Estimates, from a fitted model

Columns: ML-estimated Debye temperature [kelvin]; ML-estimated melting point [K]; ML-estimated atomic volume Ω [Å³]; ML-estimated formation enthalpy [eV/atom]
MgNiSb (F-43m): 350, 1372, 18.45, -0.40
Tb2Ga5Ir3: 250, 1677, 17.46, -0.74
Ir4Nd3: 190, 1745, 20.6, -0.67
CaHoCu3: 230, 970, 19.63, -0.20
GdBiGa: 200, 1274, 26.0, -0.73
Zr2AlO: 430, 2047, 15.92, -1.7
MgZnAsF (P4/nmm): 360, 1379, 16.40, -1.6
ErAl2Ni2: 320, 1552, 16.14, -0.63
V0.15Ta0.85: 250, 2644, 17.50, 0.00
Cd2Ge: 230, 711, 22.7, 0.01
GeB2Mo5 (I4/mcm): 490, 2363, 12.70, -0.36
LuMn2: 290, 1585, 16.83, -0.15
YbIn2: 210, 1262, 26.4, -0.50
Ta1.9Ru0.1: 260, 2811, 17.84, -0.05
Ce0.16Gd0.84Ni3 (R-3m): 300, 1556, 14.63, -0.36
Sr2CeTa2N6: 390, 2015, 14.79, -1.5
ZrGe3: 410, 1415, 17.95, -0.53
LaLu2Si2: 280, 2024, 24.1, -0.8
BaAg2SnS2Se2: 170, 1123, 26.3, -0.9
LuGe3 (Pm-3m): 270, 1245, 18.96, -0.47
BaRh9Si4: 340, 1856, 14.87, -0.74
Dy2MnC4: 420, 1946, 13.01, -0.38
Zr2Bi2PdRu: 260, 1529, 21.7, -0.66
Ca3Mn4As11: 270, 1200, 20.7, -0.56